# ML estimates for materials that may not exist (not calculations)

tetragonal HfK2BrCl5 in I4mm, no. 107
functional: ML-r2SCAN+rVV10
phonon contribution to the Helmholtz free energy (T = 298 K): -50 meV atom⁻¹

monoclinic Pb4KSe5 in C2/m, no. 12
functional: ML-r²SCAN
phonon contribution to the Helmholtz free energy (T = 298 K): -75 meV atom⁻¹